1. HN2Ti3 (10-12) surface (P-3m1): an ML model of the study of adsorption in HSE06 (starting from r2SCAN's structures) ΔE_Cl* (HSE06) -2.42 eV
2. LaSb26MnSe18S3 (R3), (10-11) surface: ML-RPBE OH adsorption energy (RPBE) 0.22 eV